About these data: all values are estimated by a machine-learned model of the named method and are neither calculated nor measured. Some random noise has been added.

The ML-DFT (r2SCAN) interfacial segregation energy (energy at the preferred interface site, taking the semiconductor interior as zero) for a single iron interstitial at the boundary between Ge(111) and a film of Pd₂Si (Fe2P type) (remark: an idealized interface) is -2.20 eV.
The entry for silicon containing an extra ruthenium atom between lattice sites attached to the vacancy-dopant cluster Al2V (remark: all defects neutral) records the ML-hybrid DFT (HSE06) stepwise interstitial binding energy as 2.81 eV.
For a film of Ta(110) on baddeleyite-type HfO₂(1̄11) with nitrogen at 1 monolayer coverage at the interface (remark: not checked against measurements), the ML-DFT (r2SCAN) work of separation after relaxation is 1.1 J/m2.
In the case of the oxygen interstitial at an interface site in the a-Dy₀.₉Si₀.₁O₁.₅₅/SiGe(100) stack (remark: an idealized interface; a learned potential made the glass), the segregation energy per atom (most stable interface position minus a position inside the semiconductor) from ML-DFT (r2SCAN) is about -0.9 eV.
The ML-hybrid DFT (HSE06) number for the neutral-interstitial binding energy of the defect in diamond-cubic Ge (Fd-3m) made by adding the Cl_i defect to the vacancy-centred Be4V cluster is about 5.72 eV.
If ML-hybrid DFT (HSE06) is used for Mn on Si's site next to interstitial Zr in diamond cubic Si (Fd-3m), the resulting pairing energy (neutral pair from neutral constituents, energy released on pairing) is 2.1 eV.
We consider an extra copper atom between lattice sites at the boundary between Ge(100) and a film of Ta (bcc) (remark: an idealized interface), for which the ML-DFT (r2SCAN) best-site segregation energy (interface minus semiconductor interior) is -1.9 eV.
For the (H<sub>P</sub> + Sc<sub>i</sub>) complex in zinc-blende gallium phosphide (No. 216), the ML-hybrid DFT (HSE06) association energy for neutral defects (energy cost of separating the pair) is 2.77 eV.
Within ML-r²SCAN+rVV10, the relaxed separation work for the W(110)-on-TaN-terminated tungsten carbide-type TaN(101̄1) interface carrying 13.3 atoms/nm² of zirconium (remark: this method has passed no lab check, and failed one on pairs that react) comes to about 4.07 J/m2.
For reference, the ML-hybrid DFT (HSE06) pair binding energy (energy of the isolated neutral defects minus that of the neutral pair) for the cobalt adatom and the Mo vacancy side by side in 1L MoTe₂ is about 2.8 eV.
According to ML-DFT (r2SCAN), the work of separation (relaxed separated slabs minus the joined interface, per unit area, with the impurity on its preferred side) for a film of Pt(111) on rutile-type GeO₂(110) with boron at an areal density of 12.6 nm^-2 at the interface (remark: not checked against measurements) equals 1.2 J/m2.
Question: For interstitial lithium in the interfacial region of ErAs/Si(100) (remark: an idealized interface), what is the segregation energy (dopant energy at the best interface site minus that inside the semiconductor) in ML-DFT (r2SCAN)? Answer: -1.7 eV.
Turning to a defect pair of a Se dopant on an O site and an Y dopant on a Ti site in anatase titania (#141), the ML-hybrid DFT (HSE06) E_b for neutral pair from neutral constituents (positive if bound) amounts to 0.45 eV.
The ML-DFT (r2SCAN) result for the segregation energy (final minus initial energy as the dopant leaves the semiconductor interior for the best interface site) of a single tungsten interstitial placed at the a-SnO₂-on-Si(100) interface (remark: an idealized interface; a learned potential made the glass) is about 0.1 eV.
Our ML-hybrid DFT (HSE06) estimate of the neutral-interstitial binding energy for diamond cubic Si (Fd-3m) containing a single oxygen interstitial attached to a vacancy whose nearest neighbours include four Sb is 0.5 eV.
